Approximate values from a learned model for materials that may not exist (not simulated directly)

Q: What does ML-r²SCAN give for CaTi12Al9Co2W3 in Pccm?
A: The predicted band gap is 0.00 eV.

Task: estimate the ML-r²SCAN result for crystalline W3Mg on amorphous HfO2 (remark: a learned potential made the glass).
Answer: unrelaxed work of separation 2.98 J/m²